Estimates, from a fitted model

For each compound: ML-estimated volume per atom [Å³]; ML-estimated bulk modulus [GPa]; ML-estimated thermal conductivity [W/(m K)]
Ba13Dy8Mg4Pt4O37, 14.9, 126, 2.1
Rb2LiInAs2 (Cmce), 29, 25.8, 1.2
LiSF5, 13.7, 9.0, 1.3
YNbHgAs2O6, 16.0, 66, 1.4
AgGe4ClO4, 17.9, 33.7, 1.2
CdAg12F10, 15.2, 69, 0.65
CdZrSe2.55S0.45, 25, 47.6, 1.2
ZrSO4, 13.5, 65, 4.2
Al2Cd2PbO6, 14.0, 97, 2.3
NaSmNb0.7P1.3S6, 22, 37.7, 0.9
Mg4P2O9, 11.3, 101, 5.2
InH11Se6Cl2, 17.5, 12.5, 1.1
Sr2ScCrPO3, 15.9, 94, 2.5
YInPd4, 17.3, 137, 18
Ca2As3Pb3BrO12, 15.5, 62, 1.2
Sc3Cu2, 19.3, 77, 6.3